# A fitted model's guesses for possibly hypothetical materials (not first-principles results)

Compound  Space group  Method  Bulk modulus [GPa]
intermetallic BaAg$_{5}$Al$_{7}$  Imm2, No. 44  ML-DFT (r2SCAN)  83